Estimated by a model fitted to DFT

film of NiB (111) on cubic La2O3 (110) by ML-predicted r2SCAN+rVV10 (remark: this method failed a lab check: work of separation) → work of separation per unit area 0.88 J/m²
Pa-3 PdAs2(100) on Pm-3m YPd3(110) by ML-predicted r2SCAN+rVV10 → work of separation per unit area 2.59 J/m²